Surrogate-model predictions

At the ML-estimated HSE06 level, the first-neighbour pair formed by the As_Al substitutional defect and a single Al vacancy in α-Al2O3 shows a binding energy of the pair in charge state -1 of 2.9 eV.